- LuGd4CuO8 (Cmmm), neutral O vacancy, O-rich: ML-r2SCAN E_f 5.3 eV
- Ba₄SrGe₅O₁₅ (P4/mmm, no. 123), neutral oxygen vacancy, O-rich: ML-r2SCAN E_f 2.6 eV
- ZnInAlO₄ (zinc indium aluminum oxide) (R3m, no. 160), neutral indium vacancy, In-rich: ML-r2SCAN E_f 9.2 eV
- HSi₂N₃ (Cmc2₁, no. 36), neutral nitrogen vacancy, N-rich: ML-r2SCAN E_f 4.7 eV
- AgMg₂InSe₄ (silver magnesium indium selenide) (Pmn2₁, no. 31), neutral silver vacancy, Ag-rich: ML-r2SCAN+rVV10 E_f 1.4 eV
- Ca₃Cr₂O₇ (calcium chromium oxide) (Cmc2₁, no. 36), neutral oxygen vacancy, O-rich: ML-r2SCAN+U E_f 2.6 eV
- lithium monoboride (LiB) (Cmcm, no. 63), neutral boron vacancy, B-rich: ML-r2SCAN E_f 1.9 eV
- Y₃Hf₈Mg₁₂Zr₄ intermetallic (I4/mmm, no. 139), neutral magnesium vacancy, Mg-rich: ML-r2SCAN E_f 1.3 eV
- CaGe₂As₂ (R3̄m, no. 166), neutral arsenic vacancy, As-rich: ML-r2SCAN+rVV10 E_f 2.2 eV
- calcium pyroarsenate (Ca₂As₂O₇) (P2₁/c, no. 14), neutral calcium vacancy, Ca-rich: ML-r2SCAN E_f 11.7 eV
- ORh₂ (I4₁/a, no. 88), neutral rhodium vacancy, Rh-rich: ML-r2SCAN E_f 0.4 eV
- LaBiSe (P4/nmm), neutral La vacancy, La-rich: ML-r2SCAN E_f 5.9 eV